A fitted model's guesses

Calculations on Zr2Ru3Sb2 in R3m, no. 160 with ML-r2SCAN yield a total (electronic + ionic) dielectric constant of 43.5.
With ML-r2SCAN+U and HSE06, we obtain for Ni9O10 in P-1, no. 2 a total (electronic + ionic) dielectric constant of 12.0.
With ML-r2SCAN, we obtain for LiTaOsSn in F-43m, no. 216 a total (electronic + ionic) dielectric constant of 35.9.
With ML-r2SCAN, we obtain for Cu2CdP8 in P21/c a total (electronic + ionic) dielectric constant of 16.2.